Learned estimates of DFT results (not simulated directly):

monolayer WSi2N4 on NiSi2(111) was studied in ML-r²SCAN+rVV10 with HSE06 band edges (remark: this method failed a lab check), where its electron barrier equals 1.47 eV.
1T-TaSe2/single-layer PtSe2 was studied in ML-r²SCAN+rVV10 with HSE06 band edges (remark: this method failed a lab check), where its electron barrier equals 0.86 eV.
Zn(0001)/single-layer WSSe (S side down) was studied in ML-r²SCAN+rVV10 with HSE06 band edges (remark: this method failed a lab check), where its electron barrier equals 0.37 eV.
CoSi2(111)/single-layer phosphorene was studied in ML-r²SCAN+rVV10 with HSE06 band edges (remark: this method failed a lab check), where its electron barrier equals 0.56 eV.
Within ML-r²SCAN+rVV10 with HSE06 band edges, Rh(111)/single-layer GaS (remark: this method failed a lab check) is found to have an electron barrier of 1.00 eV.
Within ML-r²SCAN+rVV10 with HSE06 band edges, monolayer WSi2N4 on Pb(111) (remark: this method failed a lab check) is found to have an electron barrier of 0.64 eV.
Within ML-r²SCAN+rVV10 with HSE06 band edges, Zn(10-10)/single-layer SnS (remark: this method failed a lab check) is found to have an electron barrier of 0.94 eV.
Within ML-r²SCAN+rVV10 with HSE06 band edges, V(100)/single-layer h-BN (remark: this method failed a lab check) is found to have an electron barrier of 1.99 eV.
HfTe2/single-layer MoSi2N4 was studied in ML-r²SCAN+rVV10 with HSE06 band edges (remark: this method failed a lab check), where its electron barrier equals 1.24 eV.
AuIn2(111)/single-layer GeS was studied in ML-r²SCAN+rVV10 with HSE06 band edges (remark: this method failed a lab check), where its electron barrier equals 0.87 eV.
Within ML-r²SCAN+rVV10 with HSE06 band edges, Ga(010)/single-layer phosphorene (remark: this method failed a lab check) is found to have an electron barrier of 0.56 eV.
monolayer PdSe2 on Os(10-10) was studied in ML-r²SCAN+rVV10 with HSE06 band edges (remark: this method failed a lab check), where its electron barrier equals 1.18 eV.